# ML estimates for possibly hypothetical materials

- NaCl-type KI (100) on a cubic ScNiBi (110) substrate: ML-r²SCAN+rVV10 (remark: this method failed a lab check) separation work 0.50 J/m^2
- Ca2PdH4 [I4/mmm, No. 139]: ML-GW (G0W0@r²SCAN) estimated electronic band gap 1.81 eV